Approximate values: calculated results with some random noise added.

Note on the B-doped a-Ti$_{0.50}$Si$_{0.50}$/Si contact (sample 1, dopant on Si site 4 in plane 4, with 4 Si neighbors): segregation energy from the bulk with approximate r2SCAN (VASP, relaxed) is about -0.26 eV.
The approximate DFT (r2SCAN) prediction for the activation energy of diffusion of diffusion of the Zr$_{\mathrm{Ta}}$-V$_{\mathrm{Ta}}$ complex in bcc tantalum metal (Im$\bar{3}$m) is 2.5 eV.
Turning to a MoTe$_2$/antimonene heterobilayer (remark: this method failed a lab check: barrier for holes), the approximate r2SCAN+rVV10 with HSE06 band edges hole barrier from the lower sheet into the upper amounts to 0.4 eV.
As for Rh$_3$Ru on an a-ZrO$_2$ substrate (remark: a learned potential made the glass), the unrelaxed work of separation with approximate DFT (r2SCAN) comes out at about 1.48 J/m².
[approximate r2SCAN with HSE06 band edges] The hole barrier for NiP on 3C-SiC(001) (remark: this method failed its lab check) is 1.90 eV.
In approximate DFT (r2SCAN), the migration barrier (in all three dimensions) associated with C$_{\mathrm{i}}$ diffusion in zinc-blende boron nitride (F$\bar{4}$3m, doubly positive) is 1.44 eV.
Next is Cu migration by the interstitial mechanism in SiC (F-43m, 3C, charge +1), where approximate hybrid DFT (HSE06) puts the migration barrier (in all three dimensions) at 1.3 eV.
System: Fe$_{\mathrm{i}}$ diffusion in zircon-type hafnium orthosilicate (I4$_1$/amd, net charge 0, unpaired electrons: 2); functional: approximate DFT (r2SCAN); migration barrier (along [0 0 1]): about 0.65 eV.
System: a defect pair of substitutional F on the O site and substitutional La on the Hf site (FO–LaHf) in o-hafnium dioxide (Pca2$_1$); functional: approximate hybrid DFT (HSE06); binding energy (positive if they attract) (between neutral defects): about 5.75 eV.
For the free energy of segregation to grain boundaries of the Sb impurity in Al at T = 400 K, approximate DFT (r2SCAN) yields -0.7 eV.
Using approximate r2SCAN (Ansatz, relaxing), we find that the segregation energy per defect for the Ru Σ7(0001) twist GB with one vacancy at the loose site and one at the tight site is about -1.08 eV.
Evaluating the activation energy of diffusion for Ti migration by the vacancy mechanism in Ru (P63/mmc, hcp, on Ru's site, paired with a vacancy of Ru) with approximate DFT (r2SCAN) gives about 4.91 eV.
The migration barrier (along [0 1 0]) that approximate DFT (r2SCAN) assigns to Hf migration by the interstitial mechanism in Al2O3 (C2/m, θ-phase, charge +4) (remark: The lowest form distorts the whole of the smaller supercell, so paths through it had only the larger one's lighter search; In r2SCAN a form with the displaced host atom further from the guest, or the host further rearranged, lies up to 0.3 eV below the lowest compact form) is 1.53 eV.
